Estimates, from a fitted model

Each compound, then its ML-estimated static dielectric constant
CaTiSnO5, 40
Fe2W3O12, 11
Pb0.9Co0.1Te, 180
Al0.66Sc0.34N, 17
TmAlP2, 15
Ba2YVO6, 22
Cs8La3Ta3Sb4O22, 28
Al3LaO6, 13
Ba5Nb3.1O15Ta0.9, 36
GeFeCdO4, 11
Sr2CaSi2O7, 9
RbNaS2O7, 5.7
BaFI0.9Br0.1, 9
Na2SrNb2O7, 42
Ag3PO3, 11
Eu2PTaO6, 21
SrHf0.19Ti0.81O3, 210
GdGaSO6, 11
Ho2TeO2, 20
Cs2Ti2Bi2P2S5, 21
Al2CuS4 [Fd-3m, cubic], 11
SrSeSnO5, 9
NdSnO3, 19
CsMnPO4, 7.6
Al5KTi2S12, 17
Rb3TbCl6, 6.1
CsMnSn2F7, 11
AgBiTeMoO8, 26
K1.62Na1.38As, 12
GaSbSe2, 20
Mg2ZnGe2O7, 9
Ba2Ce0.018HoNb0.9P0.1O6.036, 37